Estimates for ideal, clean interfaces

1. cubic NaCl (100)/orthorhombic SrHfO3 (010) stack: ML-estimated r²SCAN+rVV10 work per unit area to separate the interface into two free surfaces 1.17 J/m²
2. tetragonal TiSb2 (101)/trigonal TiTe2 (0001) stack: ML-estimated r²SCAN+rVV10 work per unit area to separate the interface into two free surfaces 0.59 J/m²
3. P63/mmc Pt2B(10-10) on P63/mmc Ti2GaN(0001): ML-estimated r²SCAN+rVV10 work per unit area to separate the interface into two free surfaces 5.57 J/m²
4. bismite-type Bi2O3 (010)–Pb (001) interface: ML-estimated r²SCAN+rVV10 (remark: this method failed a lab check: a work of adhesion's change between two substrates) reversible work per unit area to separate the interface into two free surfaces 0.41 J/m²
5. rhombohedral Bi (01-12)/kagome CoSn (10-10) stack: ML-estimated r²SCAN+rVV10 work per unit area to separate the interface into two free surfaces 1.53 J/m²
6. spinel-type MgGa2O4 (001)–Nb (110) interface: ML-estimated r²SCAN+rVV10 (remark: this method failed a lab check: a work of adhesion's change between two substrates) reversible work per unit area to separate the interface into two free surfaces 1.61 J/m²
7. tetragonal PaAs2 (001)/cubic SrZrO3 (110) stack: ML-estimated r²SCAN+rVV10 (remark: this method failed a lab check: work of separation) work per unit area to separate the interface into two free surfaces 1.59 J/m²
8. hexagonal Pd2Si (10-10)/tetragonal MoO2 (100) stack: ML-estimated r²SCAN+rVV10 work per unit area to separate the interface into two free surfaces 1.33 J/m²
9. antifluorite Ir2P (110)/B20 PdGa (110) stack: ML-estimated r²SCAN+rVV10 work per unit area to separate the interface into two free surfaces 3.17 J/m²
10. hexagonal Sr (10-11)/hexagonal Dy (10-11) stack: ML-estimated r²SCAN+rVV10 work per unit area to separate the interface into two free surfaces 1.16 J/m²
11. cubic LaPt2 (111)/hexagonal HfB2 (10-11) stack: ML-estimated r²SCAN+rVV10 work per unit area to separate the interface into two free surfaces 3.02 J/m²
12. Cmcm VB(111) on C2/m Nb2Se(100): ML-estimated r²SCAN+rVV10 work per unit area to separate the interface into two free surfaces 2.72 J/m²
13. hexagonal YB2 (10-11)/cubic KBr (100) stack: ML-estimated r²SCAN+rVV10 (remark: this method failed a lab check: work of separation) work per unit area to separate the interface into two free surfaces 0.45 J/m²
14. orthorhombic V6Si5 (110)/C40 TaGe2 (0001) stack: ML-estimated r²SCAN+rVV10 work per unit area to separate the interface into two free surfaces 3.49 J/m²
15. hexagonal LaZn5 (0001)/thortveitite-type In2Si2O7 (110) stack: ML-estimated r²SCAN+rVV10 (remark: this method failed a lab check: work of separation) work per unit area to separate the interface into two free surfaces 1.76 J/m²
16. hexagonal Tc (10-10)/cubic TiIr3 (100) stack: ML-estimated r²SCAN+rVV10 work per unit area to separate the interface into two free surfaces 5.82 J/m²
17. fcc Pt (111)/cubic ZrRh3 (110) stack: ML-estimated r²SCAN+rVV10 work per unit area to separate the interface into two free surfaces 4.29 J/m²
18. hexagonal LaZn5 (10-10)/cubic SrZrO3 (100) stack: ML-estimated r²SCAN+rVV10 (remark: this method failed a lab check: work of separation) work per unit area to separate the interface into two free surfaces 1.75 J/m²
19. I4/mcm Hf2Si(211) on Fd-3m C(110): ML-estimated r²SCAN+rVV10 (remark: this method failed a lab check: work of separation) work per unit area to separate the interface into two free surfaces 4.84 J/m²
20. orthorhombic ScGe (001)/cubic SrPd2 (100) stack: ML-estimated r²SCAN+rVV10 work per unit area to separate the interface into two free surfaces 2.18 J/m²
21. cubic HoTl (110)/β-Mo2N (101) stack: ML-estimated r²SCAN+rVV10 work per unit area to separate the interface into two free surfaces 3.46 J/m²
22. fcc Cu (111)/orthorhombic V2MoO8 (010) stack: ML-estimated r²SCAN+rVV10 (remark: this method failed a lab check: work of separation) work per unit area to separate the interface into two free surfaces 1.42 J/m²
23. orthorhombic Cr3C2 (001)/rhombohedral NaNO3 (10-14) stack: ML-estimated r²SCAN+rVV10 (remark: this method failed a lab check: work of separation) work per unit area to separate the interface into two free surfaces 1.77 J/m²
24. Pm-3n V3Ge(100) on R-3m NaTmS2(0001): ML-estimated r²SCAN+rVV10 (remark: this method failed a lab check: work of separation) work per unit area to separate the interface into two free surfaces 1.13 J/m²
25. rock salt-type HfC (110)–Rh (001) interface: ML-estimated r²SCAN+rVV10 (remark: this method has passed no lab check, and failed one on pairs that react) reversible work per unit area to separate the interface into two free surfaces 5.36 J/m²
26. tetragonal Mo5Si3 (110)/cubic CoGa (110) stack: ML-estimated r²SCAN+rVV10 work per unit area to separate the interface into two free surfaces 3.63 J/m²
27. P63/mmc Zr(10-11) on Pm-3m ZrIr3(111): ML-estimated r²SCAN+rVV10 work per unit area to separate the interface into two free surfaces 4.92 J/m²
28. orthorhombic YGe (001)/hexagonal ScTe (10-10) stack: ML-estimated r²SCAN+rVV10 work per unit area to separate the interface into two free surfaces 0.65 J/m²
29. L21 Co2FeAl (110)/rhombohedral CaPtF6 (01-12) stack: ML-estimated r²SCAN+rVV10 (remark: this method failed a lab check: work of separation) work per unit area to separate the interface into two free surfaces 1.11 J/m²
30. TaN (11-20) (P-6m2)/tetragonal NbPd3 (112) stack: ML-estimated r²SCAN+rVV10 work per unit area to separate the interface into two free surfaces 4.47 J/m²
31. oP10-CrB4 (001)/cubic SrPd2 (111) stack: ML-estimated r²SCAN+rVV10 work per unit area to separate the interface into two free surfaces 2.48 J/m²
32. Heusler Co2FeSi (110)/fcc Al (110) stack: ML-estimated r²SCAN+rVV10 work per unit area to separate the interface into two free surfaces 3.44 J/m²